These calculated values have been blurred a little, so none is exact.

The table lists the approximate DFT-r2SCAN (2+/0) charge transition level above the VBM for N on O's site next to interstitial H in rhombohedral LaAlO3 (R-3c) (remark: the host may rearrange around N_O–H_i(+2)) as 0.12 eV.
Approximate DFT-r2SCAN metastable (-/2-) charge transition level above the VBM for a substitutional Sr impurity at the Zr site in monoclinic ZrO2: 0.7 eV.
Note that the approximate DFT-HSE06 binding energy of the complex (neutral defects, positive if bound) for interstitial H paired with a substitutional Mg impurity at the Hf site in o-HfO2 (No. 29) (remark: the host may rearrange around Mg_Hf(0)) is about 4.7 eV.
Density functional theory with approximate r2SCAN+rVV10 with HSE06 band edges puts the ΔEv (film relative to the substrate) for the cubic ZnS (110)/CaTe (100) heterointerface at about -1.30 eV.
The approximate DFT-r2SCAN number for the upper limit of the migration energy for three-dimensional diffusion of Ti_i diffusion in rhombohedral LaAlO3 (q=+2) (remark: At the highest saddle the closed shell isn't the lowest electronic state; If the spin changes on the way, to 2 unpaired electrons, the barrier in r2SCAN could be as low as 0.64 eV; If the spin changes on the way, to 2 unpaired electrons, the barrier in HSE06 could be as low as 0.59 eV) is about 1.0 eV.
What does approximate DFT-r2SCAN give for the 3D migration energy barrier Em of vacancy-mediated Mn diffusion on the Nb sublattice in Nb? 1.1 eV.
For monolayer CH stacked on monolayer WSe2, approximate r2SCAN+rVV10 with HSE06 band edges gives the ΔEc (top layer relative to the bottom layer) as about 2.30 eV.
We report the approximate DFT-HSE06 binding energy of the complex (neutral defects, positive if bound) for a substitutional P impurity at the N site paired with a substitutional Fe impurity at the Ga site in GaN as 0.05 eV.
For Mo_i diffusion in GaN (q=+2, unpaired electrons: 2), we find the approximate DFT-HSE06 migration barrier within the (0 0 1) plane to be 1.44 eV.
For the (0/2-) charge transition level above the VBM of a substitutional N impurity at the O site paired with a substitutional Al impurity at the Zr site in baddeleyite (ZrO2) (remark: the host may rearrange around Al_Zr–N_O(0)), approximate PBE0 yields about 2.55 eV.
